## LuGdO3 in P63/mmc
ML-r2SCAN meta-GGA results
shear modulus of elasticity: 65 GPa

## NbNi₈InGa₆ in Ibam
ML-r2SCAN+rVV10 results
shear modulus of elasticity: 60 GPa

## Y₂Ni₆Si in C2/m
ML-r2SCAN meta-GGA results
shear modulus of elasticity: 59 GPa

## Ti₄Cd₂N in Fd3̄m
ML-r2SCAN meta-GGA results
shear modulus of elasticity: 52 GPa

## Bi2S3O12 in P-3m1
ML-r2SCAN meta-GGA results
shear modulus of elasticity: 20.8 GPa

## Mg10CuPt2RhAu4 in Pmmm
ML-r2SCAN meta-GGA results
shear modulus of elasticity: 36.4 GPa

## RbCaAsO₄ in Cmcm
ML-r2SCAN+rVV10 results
shear modulus of elasticity: 33.9 GPa

## KSeO₂F in P2₁/m
ML-r2SCAN meta-GGA results
shear modulus of elasticity: 9.9 GPa

## ZrPt₅Al in P4/mmm
ML-r2SCAN meta-GGA results
shear modulus of elasticity: 92 GPa

## KSmZnTe₃ in Cmcm
ML-r2SCAN+rVV10 results
shear modulus of elasticity: 12.9 GPa

## Al₃O₃N in P6̄
ML-r2SCAN meta-GGA results
shear modulus of elasticity: 93 GPa

## K₁₂ZnCoF₂₄ in P4/mmm
ML-DFT (PBEsol) results
shear modulus of elasticity: 11.7 GPa

## Ag₃ZrBi₂ in P3̄m1
ML-r2SCAN meta-GGA results
shear modulus of elasticity: 17.3 GPa

## Hg4CdTeSe4 in I-4
ML-r2SCAN+rVV10 results
shear modulus of elasticity: 13.2 GPa

## CuInSiSe4 in I-4
ML-r2SCAN+rVV10 results
shear modulus of elasticity: 22.4 GPa

## Na₃Y₁₄Ag₆N₉ in Amm2
ML-r2SCAN meta-GGA results
shear modulus of elasticity: 40.4 GPa

## Th₅Nb₈Ag₅Sb₅ in Pmn2₁
ML-r2SCAN meta-GGA results
shear modulus of elasticity: 43.0 GPa

## RbBO₂ in Pca2₁
ML-r2SCAN+rVV10 results
shear modulus of elasticity: 16.1 GPa

## Hf₄Zr₄N₅ in Pmm2
ML-r2SCAN meta-GGA results
shear modulus of elasticity: 115 GPa

## HfZr₂Sn₆Pd₃ in P4/m
ML-DFT (PBEsol) results
shear modulus of elasticity: 45.7 GPa

## KSCN in Pm
ML-r2SCAN meta-GGA results
shear modulus of elasticity: 7.3 GPa

## Hf4V7PO28 in P-1
ML-r2SCAN meta-GGA results
shear modulus of elasticity: 33.5 GPa

## Ti₃CuAl₂C in Fd3̄m
ML-r2SCAN meta-GGA results
shear modulus of elasticity: 119 GPa

## Ra₆MnPd₁₄ in Pmm2
ML-r2SCAN meta-GGA results
shear modulus of elasticity: 22.6 GPa